Surrogate-model predictions

At the ML-predicted HSE06 level, a single F atom replacing N immediately neighbouring one S atom in place of a host N atom in hexagonal GaN (remark: shallow levels aren't counted) shows a +3/+1 level relative to the VBM of 1.94 eV.
According to ML-HSE06, the In_Hf-Li_Hf pair in HfO2 (Pca21) (remark: shallow levels aren't counted) has a transition level above valence band (-1/-2) of 1.45 eV.
According to surrogate HSE06 hybrid DFT, interstitial fluorine next to interstitial vanadium in 4H-SiC (remark: shallow levels aren't counted) has a transition level above valence band (+1/0) of 1.92 eV.
According to estimated HSE06, a Sr atom occupying a Ga site paired with Te at an O site in crystalline InGaZnO4, with Ga and Zn ordered in rows (remark: shallow levels aren't counted) has a transition level above valence band (+4/+3) of 0.1 eV.
At the surrogate HSE06 level, a complex of Ba in place of one Zr atom and a Sc_Hf substitution in HfZrO4 (Pc) (an ordered alloy) (remark: shallow levels aren't counted) shows a transition level above valence band (0/-1) of 1.01 eV.
According to surrogate HSE06, a H_i interstitial next to a Mn interstitial in 2H-MoS2 (P63/mmc) (remark: shallow levels aren't counted) has a ε(+1/0) referenced to the valence band edge of 1.09 eV.
At the estimated HSE06 level, S occupying one O site paired with one Zn atom in place of a host In atom at nearest-neighbour distance in bixbyite In2O3 (Ia-3) (remark: shallow levels aren't counted) shows a position of the +3/+1 level above the VBM of 1.42 eV.
According to ML-HSE06, substitutional Mg on the Si sublattice paired with a F_i interstitial in zinc-blende SiGe (an ordered alloy) (remark: shallow levels aren't counted) has a (-1/-3) level measured from the valence band maximum of 1.07 eV.
According to ML-predicted HSE06, interstitial Li next to interstitial Ni in B1 MgO (remark: shallow levels aren't counted) has an energy of the +2/+1 transition above the valence band top of 3.61 eV.
At the ML-HSE06 level, Ge on In's site next to interstitial N in zinc-blende InP (remark: shallow levels aren't counted) shows a position of the +1/0 level above the VBM of 0.43 eV.
According to estimated HSE06, yttrium at a silicon site next to a lithium atom at an interstitial site in Si2N2O (Cmc21) (remark: shallow levels aren't counted) has a ε(0/-2) above the valence band maximum of 5.78 eV.
According to estimated HSE06, Sn substituting for Si with the V_N defect as its nearest neighbour in beta-Si3N4 (P63/m) (remark: shallow levels aren't counted) has a transition level above valence band (+3/+1) of 0.14 eV.
At the ML-estimated HSE06 level, Ag on Si's site next to interstitial vanadium (V, which isn't a vacancy) in alpha-quartz SiO2 (P3221) (remark: shallow levels aren't counted) shows a (+2/+1) double donor level above the valence band of 0.26 eV.
According to ML-HSE06, Cl occupying one O site immediately neighbouring an interstitial K atom in corundum (Al2O3) (remark: shallow levels aren't counted) has a thermodynamic +2/0 level above the valence band of 7.02 eV.
At the ML-predicted HSE06 level, F substituting for O paired with an extra, interstitial Cu atom in monoclinic ZrO2 (remark: shallow levels aren't counted) shows a ε(-1/-2) − E_V of 5.17 eV.
According to ML-estimated HSE06, Ca on Ti's site next to interstitial N in anatase TiO2 (remark: shallow levels aren't counted) has a -1/-2 level, VBM-referenced of 2.59 eV.